Surrogate-model predictions

Au(001)/ζ-Fe2N-type Mo2C(101) stack by ML-estimated r²SCAN+rVV10 (remark: this method has passed no lab check, and failed one on pairs that react) => interfacial work of separation 3.03 J/m^2
trigonal CaZn2P2(0001)/hexagonal CdS(10-10) interface by ML-estimated r²SCAN+rVV10 => interfacial work of separation 0.93 J/m^2